| Compound | Symmetry | System | Method | Remark | Result |
|---|---|---|---|---|---|
| RbBrC4O4Cl6 | C2/c | - | ML-r²SCAN+rVV10 | - | Young's modulus E 13.6 GPa |
| Pm-3m RuAl(110) on Pnma SrCaSn(001) | - | - | ML-r²SCAN+rVV10 with HSE06 band edges | this method failed a lab check | EF − Ev at the interface 0.14 eV |
| Nb2TaNi3 | No. 194 | neutral missing nickel atom, Ni-rich | ML-r²SCAN | - | ΔM_net -0.04 Bohr magnetons |
| BaGa2Si2O8 | No. 14 | - | ML-r²SCAN + SOC | - | coefficient α of the SOC-induced valence-band spin splitting 0.0000 eV Å |
| Cs2Rb4Po3 | No. 166 | - | ML-r²SCAN+rVV10 and r²SCAN | - | Fröhlich coupling constant α for holes 6.4 |
| Ti2PdN | Cmcm | - | ML-r²SCAN | - | elastic anisotropy (universal index) 0.51 |
| Sr2TiSn3Ga4 | No. 115 | - | ML-r²SCAN | - | cohesive energy per atom 3.31 eV/atom |
| CaGe5O11 | No. 62 | - | ML-r²SCAN | - | B/G 2.25 |
| Ti3CoC | Cmcm | - | ML-r²SCAN | - | stiffness coefficient c12 110 GPa |
| Rb2SrCdP2 | No. 72 | - | ML-r²SCAN + SOC | - | CB spin splitting 0.0 meV |
| Mg2Ag3 | No. 139 | - | ML-r²SCAN | - | smallest intraband plasma frequency 7.85 eV |
| Y4Al2In6Co3Ir(101) slab | No. 11 | - | ML-r²SCAN | - | tensile surface stress τ averaged over in-plane directions 0.98 N/m |